Crystal; Space group; Theory; Remark; top zone-centre optical mode [cm^-1]
La₄Al₂Ga₂SiO₁₄; P2₁, #4; ML-r2SCAN meta-GGA; without LO-TO splitting; 965
Mg(H₂PO₂)₂; P1, #1; ML-r2SCAN+rVV10; without LO-TO splitting; 2476